formula & space group & method & plasma frequency [eV] \\
\hline
MgZnSi2 & Pmmn, No. 59 & ML-r²SCAN & 5.5 \\